Machine-learning estimates for real and hypothetical materials:

At the ML-HSE06 level, RbCuZnS2 in #67 shows an optical dielectric constant of 4.30.
At the ML-r²SCAN level, Cd2In3Cu7Bi6O26 in #2 shows a r2SCAN high-frequency relative permittivity of 8.8.
According to ML-r2SCAN and r2SCAN+rVV10, ZnSnN2 in #122 has an optical dielectric constant of 8.1.
At the ML-r2SCANh level, Au3PSe4 in Pmn21 shows an optical dielectric constant of 9.4.
According to ML-HSE06, LaZnPoO6 in C2 has an optical dielectric constant of 4.55.
According to ML-HSE06, Ba4Ti3O10 in #139 has an optical dielectric constant of 4.92.
At the ML-HSE06 level, Fe3O2F5 in #13 shows an optical dielectric constant of 3.35.
At the ML-HSE06 level, Ba8Mn21Tl3O48 in P21/c shows an optical dielectric constant of 4.63.
According to ML-HSE06, PdSnF4 in P4/nmm has an optical dielectric constant of 3.48.
At the ML-r²SCAN level, BaBi2HfO6 in #146 shows an optical dielectric constant of 5.08.
At the ML-r2SCAN+U and HSE06 level, CrPdZrO6 in #102 shows an optical dielectric constant of 7.76.
At the ML-HSE06 level, CaSi4Se8 in C2/m shows an optical dielectric constant of 5.22.
According to ML-r2SCAN and HSE06, BaSrIn2CuO6 in #3 has an optical dielectric constant of 4.16.
At the ML-r²SCAN level, La2Ga2B6O15 in P1 shows a r2SCAN high-frequency relative permittivity of 3.28.
At the ML-HSE06 level, NiGa2O4 in #62 shows an optical dielectric constant of 4.07.
According to ML-r²SCAN, Ag3VTe4 in P-43m has an optical dielectric constant of 8.1.